Estimates from a network trained on simulations for real and hypothetical materials (not simulated directly).

ML-r2SCAN meta-GGA gives Rh4 Sr1 Zn8 (#139) a formation energy of -0.4 eV/atom.